Surrogate-model predictions (not calculations).

We ran ML-r2SCAN+rVV10 with HSE06 band edges on Pr on the Zn site in AsSbSnZn (Cc) (remark: further charges may be stable; 4f levels left out) and found that its (0/+) donor level above the valence band is 0.51 eV.
When Sc on Ge's site in BeGeP2 (I-42d) is calculated with ML-HSE (remark: further charges may be stable), the (0/+) donor level above the valence band is 0.01 eV.
When Al on the Zn site in schafarzikite-type O4Sb2Zn is calculated with ML-r2SCAN with HSE06 band edges (remark: further charges may be stable), the (0/+) donor level above the valence band is 3.46 eV.
When Ce on Pd's site in Nb2Pd3Se8 (Pbam) is calculated with ML-DD-RSH-CAM (remark: further charges may be stable), the (0/+) donor level above the valence band is 0.77 eV.
We ran ML-HSE on C on the O site in Ca2MgO8Si2Sr (P-3) (remark: further charges may be stable) and found that its (0/+) donor level above the valence band is 2.95 eV.
When a native Ba interstitial in BaHgTe2 (R3m) is calculated with ML-HSE (remark: further charges may be stable), the (0/+) donor level above the valence band is 0.84 eV.
When F on the S site in Na2S (Fm-3m) is calculated with ML-r2SCAN with HSE06 band edges (remark: further charges may be stable), the (0/+) donor level above the valence band is 2.96 eV.
When Mn on the Mg site in MgS4Sc2 thiospinel is calculated with ML-HSE (remark: further charges may be stable), the (0/+) donor level above the valence band is 0.09 eV.
When Ni on the Cu site in Cu6S8Se4Sn3Zn3 (Cm) is calculated with ML-r2SCAN with HSE06 band edges (remark: further charges may be stable), the (0/+) donor level above the valence band is 0.53 eV.
When Ho on the Ba site in Ba2Bi2Mg (Cmc21) is calculated with ML-DD-RSH-CAM (remark: further charges may be stable; 4f levels left out), the (0/+) donor level above the valence band is 1.04 eV.
We ran ML-HSE on F on the O site in kieserite (MgSO4·H2O) (remark: further charges may be stable) and found that its (0/+) donor level above the valence band is 4.00 eV.
We ran ML-DD-RSH-CAM on interstitial H in Bi2Te2Se (R-3m) (remark: further charges may be stable) and found that its (0/+) donor level above the valence band is 0.62 eV.
We ran ML-r2SCAN+rVV10 with HSE06 band edges on Mg on Cu's site in BiCuO2 (P21/m) (remark: further charges may be stable) and found that its (0/+) donor level above the valence band is 1.80 eV.
When Eu on Hg's site in Cu2HgSiSe4 (Pmn21) is calculated with ML-r2SCAN with HSE06 band edges (remark: further charges may be stable), the (0/+) donor level above the valence band is 0.33 eV.
We ran ML-r2SCAN with HSE06 band edges on Te vacancy in Sr2MnTe3 (Pnma) (remark: further charges may be stable) and found that its (0/+) donor level above the valence band is 1.22 eV.
When a vacancy on the B sublattice in B6BaGe2 (R3m) is calculated with ML-HSE (remark: further charges may be stable), the (0/+) donor level above the valence band is 1.03 eV.
When a vacancy on the O sublattice in LaNdO4 (Cm) is calculated with ML-r2SCAN with HSE06 band edges (remark: further charges may be stable; 4f levels left out), the (0/+) donor level above the valence band is 1.38 eV.
When a vacancy on the O sublattice in C16H13NO6W (P-1) is calculated with ML-HSE (remark: further charges may be stable), the (0/+) donor level above the valence band is 1.10 eV.
We ran ML-r2SCAN with HSE06 band edges on a native As interstitial in As2HgS4 (C2) (remark: further charges may be stable) and found that its (0/+) donor level above the valence band is 1.44 eV.
We ran ML-r2SCAN with HSE06 band edges on Ir on the Ca site in CaMoO6Sr2 (I4/m) (remark: further charges may be stable) and found that its (0/+) donor level above the valence band is 2.95 eV.
When a vacancy on the O sublattice in HfMn4O12Ti3 (I4mm) is calculated with ML-DD-RSH-CAM (remark: further charges may be stable), the (0/+) donor level above the valence band is 3.31 eV.
We ran ML-DD-RSH-CAM on a Hf antisite on the Y site in Hf6N9Y (R-3) (remark: further charges may be stable) and found that its (0/+) donor level above the valence band is 2.79 eV.
When As vacancy in LiBaAsSe3 (P-3) is calculated with ML-HSE (remark: further charges may be stable), the (0/+) donor level above the valence band is 0.95 eV.
We ran ML-HSE on interstitial H in Ba2MgO6W (Fm-3m) (remark: further charges may be stable) and found that its (0/+) donor level above the valence band is 3.69 eV.
When a vacancy on the Te sublattice in CsLuTe2 (R-3m) is calculated with ML-HSE (remark: further charges may be stable), the (0/+) donor level above the valence band is 1.79 eV.
We ran ML-DD-RSH-CAM on a vacancy on the P sublattice in AgGeP3Si (Cc) (remark: further charges may be stable) and found that its (0/+) donor level above the valence band is 0.04 eV.
When Sb vacancy in K6Li3GaSb4 (P63/mmc) is calculated with ML-r2SCAN+rVV10 with HSE06 band edges (remark: further charges may be stable), the (0/+) donor level above the valence band is 1.23 eV.
When a native Cs interstitial in CdCsLuSe3 (Cmcm) is calculated with ML-r2SCAN with HSE06 band edges (remark: further charges may be stable), the (0/+) donor level above the valence band is 2.66 eV.
We ran ML-HSE on In on Cd's site in CdAlAsSe (R3m) (remark: further charges may be stable) and found that its (0/+) donor level above the valence band is 2.02 eV.
When N on the O site in Mg3O8V2 (R-3m) is calculated with ML-r2SCAN with HSE06 band edges (remark: further charges may be stable), the (0/+) donor level above the valence band is 1.74 eV.
When Cl on the S site in Pd3S8Ta2 (P-3m1) is calculated with ML-DD-RSH-CAM (remark: further charges may be stable), the (0/+) donor level above the valence band is 1.49 eV.
We ran ML-HSE on interstitial H in YVO4 (I41/a) (remark: further charges may be stable) and found that its (0/+) donor level above the valence band is 2.67 eV.